# A fitted model's guesses for real and hypothetical materials (not calculations)

[ML-DFT (r2SCAN)] Sr3Ga8Al3 in Immm: lowest plasmon energy = 12.9 eV
[ML-DFT (r2SCAN)] BaMg2Al2 in I4/mmm: lowest plasmon energy = 10.6 eV
[ML-DFT (r2SCAN)] HfZrCu2Sb4 in Pmmn: lowest plasmon energy = 16.7 eV
[ML-DFT (r2SCAN)] Ba2Mg6Ru in C2/m: lowest plasmon energy = 9.4 eV
[ML-DFT (r2SCAN)] Ni6ZnGa5 in Cmmm: lowest plasmon energy = 16.4 eV
[ML-DFT (r2SCAN)] Ti3Mg2Ni3 in P63/mcm: lowest plasmon energy = 14.2 eV
[ML-DFT (r2SCAN)] SrCu3Au2 in P6/mmm: lowest plasmon energy = 8.1 eV
[ML-DFT (r2SCAN)] CaMg4Ga2 in P42/mnm: lowest plasmon energy = 11.9 eV